Estimates, from a fitted model

Columns: ML-estimated enthalpy of formation [eV per atom]; ML-estimated volume per atom V₀ [Å³]
Na2Th2Ta4CO17, -3.1, 12.78
NbAl1.6Th0.4, -0.40, 18.74
ThPt2, -1.2, 20.3
ThGeSe4, -1.2, 27.4
ThTe2, -1.4, 30.8
ThIn2.76Al0.24, -0.43, 25.8
U2In, -0.08, 24.1
Ce5Th (P6/mmm), -0.07, 32.9